# Approximate values from a learned model for known or invented materials (not simulated directly)

| crystal | space group | system | functional | remark | result |
|---|---|---|---|---|---|
| PdPtSbO₆ | C2/c | - | ML-HSE | - | electronic permittivity 9.2 |
| Rb₂NbSe₃ | P1̄ | - | ML-r²SCAN+rVV10 and PBEsol+U | - | static dielectric constant 7.7 |
| SiGa | Cmcm | (010) surface | ML-RPBE | - | adsorption energy of N by RPBE 0.22 eV |
| CaMnCu2PbF10 | P-1 | - | ML-r²SCAN+U | - | hole mass 9.4 m_e |
| BaAl₁₀Tc₉Ge₁₂ | C222₁ | - | ML-r²SCAN | - | shear modulus 102 GPa |
| Sr₆HfGe₃S₆O₃₂(100) slab | Pnnm | - | ML-r²SCAN | - | surface energy 0.64 J/m2 |
| LuBi24Ga7O48 | Cm | - | ML-LDA | - | shear modulus 35.2 GPa |
| SnDyBi₃Si₃O₁₃ | P6₃ | - | ML-HSE | 4f levels left out | estimated band gap 4.08 eV |
| RbSbTePo(110) slab | P1 | - | ML-r²SCAN+rVV10 | - | surface energy 0.23 J/m2 |
| Hg₁₀Sb₅I₂Br₃ | P1 | - | ML-r²SCAN+rVV10, averaged at 300 K | - | mean hole mass 0.53 mₑ |
| Rb₃AgSi₄ | Pmmn | - | ML-HSE | - | estimated band gap 1.57 eV |
| platinum(100) [Fm3̄m] grown on molybdenum ditelluride (001) [P2₁/m] | - | - | ML-r²SCAN+rVV10 | this method failed a lab check | work of separation 1.79 J/m² |
| GdVO₄ | I4₁/amd | - | ML-r²SCAN | without LO-TO splitting | highest zone-center phonon 901 cm-1 |
| CaNb3O6 | Immm | - | ML-r²SCAN | - | mean linear thermal expansion at 300 K 6.5 ppm/K |
| a-Ta–Si–Sc–O (17.9 at.% Ta, 6.9 at.% Si, 6.6 at.% Sc and 68.6 at.% O) | - | - | ML-r²SCAN | a learned potential made the glass | formation energy -3.06 eV/atom |
| BaMnSc2S5 | Pnnm | (110) surface, from the bulk band edges | ML-r²SCAN | - | ionization potential 4.97 eV |
| Zn₂Cd₅MoSe₆S₃ | P2₁/c | at T = 300 K | ML-r²SCAN | - | isotopically pure lattice thermal conductivity 2.11 W/(m K) |
| amorphous Y45Al38Sr17 oxynitride with 47% N | - | - | ML-r²SCAN+rVV10 | a learned potential made the glass | Young's modulus 107 GPa |
| CaAg on an a-HfO₂ substrate | - | - | ML-r²SCAN | a learned potential made the glass | unrelaxed work of separation 2.44 J/m² |
| Zr₂Zn₂Cr₃In₂Pt₃ | P6/mmm | - | ML-r²SCAN | - | resistivity at 300 K 80 μΩ cm |
| single-layer palladium disulfide contacted by titanium nitride (100) | - | - | ML-r²SCAN+rVV10 | - | unrelaxed work of separation 1.14 J/m² |
| YZn10Cr4Cu6Au | P21/m | - | ML-r²SCAN | - | bulk modulus 111 GPa |
| Co₂N | Pnma | - | ML-r²SCAN | - | shear modulus 75 GPa |
| LaIn₀.₇₅Sc₀.₂₅O₃/calcium stannate heterostructure (substrate: BiAl₀.₂₅Sc₀.₇₅O₃(001)) | - | - | an ML model of a dielectric-dependent hybrid with spin–orbit coupling | this method failed a lab check | hole barrier from the first layer into the second 1.02 eV |